Machine-learning estimates, not calculations

| formula | theory | remark | work of separation [J/m²] |
|---|---|---|---|
| cubic LuMg(100) deposited on orthorhombic CoGe2(110) | ML-r²SCAN+rVV10 | - | 3.72 |
| cubic KMgF3(100) deposited on tetragonal AlGaAs2(100) [zincblende (110)] | ML-r²SCAN+rVV10 | - | 0.45 |
| P42/mnm GeO2(100) on Pbcn Rh2S3(001) | ML-r²SCAN+rVV10 | - | 0.56 |
| cubic MgAu(111) deposited on hexagonal MgB2(10-11) | ML-r²SCAN+rVV10 | - | 1.76 |
| orthorhombic ZnSiN2(100) deposited on wurtz-stannite Cu2HgSiS4(010) | ML-r²SCAN+rVV10 | - | 1 |
| hexagonal Re(0001) deposited on rhombohedral CdCN2(01-12) | ML-r²SCAN+rVV10 | this method failed a lab check: work of separation | 1.32 |
| P63/mmc Tl(10-10) on F-43m NiMnSb(100) | ML-r²SCAN+rVV10 | - | 1.79 |
| I4/mmm TaNi2(001) on P-3m1 Sb2Te(0001) | ML-r²SCAN+rVV10 | - | 1.94 |
| I-43d Y2C3(110) on I-42d AgInS2(110) | ML-r²SCAN+rVV10 | this method failed a lab check: work of separation | 2.04 |
| Cmcm CrB(111) on P-1 HfZrO4(101) [baddeleyite (-101)] | ML-r²SCAN+rVV10 | this method failed a lab check: work of separation | 1.89 |
| Fd-3m LaRu2(100) on R-3m CaCN2(01-12) | ML-r²SCAN+rVV10 | this method failed a lab check: work of separation | 0.98 |
| P63/mmc TiSe(10-10) on Pm-3n V3Sn(100) | ML-r²SCAN+rVV10 | - | 2.06 |
| Pm-3m YZn(110) on Pm-3m ZrRu(111) | ML-r²SCAN+rVV10 | - | 3.59 |
| interface between Zn(0001) and YAlO3(001) | ML-r²SCAN+rVV10 | this method failed a lab check: a work of adhesion's change between two substrates | 0.72 |
| tetragonal LuVO4(100) deposited on orthorhombic InI(001) | ML-r²SCAN+rVV10 | - | 0.58 |
| cubic Ca(111) deposited on cubic YPd3(111) | ML-r²SCAN+rVV10 | - | 2.26 |
| monoclinic Nb2Se3(10-1) deposited on cubic Lu2Ti2O7(110) | ML-r²SCAN+rVV10 | this method failed a lab check: work of separation | 0.79 |
| hexagonal NbSi2(10-10) deposited on cubic ZrRu(100) | ML-r²SCAN+rVV10 | - | 4.94 |
| hexagonal Ru(0001) deposited on AlB2-type ThNi2(10-11) | ML-r²SCAN+rVV10 | - | 4.01 |
| Fm-3m GeTe(100) on Fm-3m NiO(100) | ML-r²SCAN+rVV10 | - | 0.84 |
| face-centered cubic Ni(110) deposited on rhombohedral Ni3Se2(11-20) | ML-r²SCAN+rVV10 | - | 3.56 |
| Cmcm FeAl6(100) on P-4m2 InGaSb2(100) [zincblende (110)] | ML-r²SCAN+rVV10 | this method failed a lab check: work of separation | 1.25 |
| tetragonal BaNb4O6(001) deposited on rhombohedral KLaS2(10-14) | ML-r²SCAN+rVV10 | this method failed a lab check: work of separation | 1.81 |
| tetragonal MoO2(100) deposited on cubic Mo3Si(110) | ML-r²SCAN+rVV10 | - | 3.01 |
| trigonal Sb2Te(0001) deposited on MAX-phase Ti2AlN(0001) | ML-r²SCAN+rVV10 | - | 2.56 |
| cubic K2PtCl6(100) deposited on rhombohedral B(01-12) | ML-r²SCAN+rVV10 | - | 1.15 |
| monoclinic Nb2Se3(10-1) deposited on cubic BAs(110) | ML-r²SCAN+rVV10 | this method failed a lab check: work of separation | 0.71 |
| cubic Nb3Sn(111) deposited on monoclinic NbTe2(20-1) | ML-r²SCAN+rVV10 | - | 2.1 |
| β-Mo2N(101) deposited on orthorhombic PdGe(101) | ML-r²SCAN+rVV10 | - | 3.88 |
| Pm-3m NbO(100) on Pnma LaYO3(100) | ML-r²SCAN+rVV10 | this method failed a lab check: work of separation | 1.72 |
| hexagonal NbAu2(11-20) deposited on trigonal MgBr2(0001) | ML-r²SCAN+rVV10 | this method failed a lab check: work of separation | 0.4 |
| α-Ti3SiC2(0001) deposited on B2 YAg(111) | ML-r²SCAN+rVV10 | - | 3.08 |